Estimated by a model fitted to DFT

- wurtzite GaN, single Y atom replacing Ga immediately neighbouring substitutional Cl on the N site: estimated HSE06 binding energy for Cl_N(0) + Y_Ga(0) → Cl_N–Y_Ga(0) 0.14 eV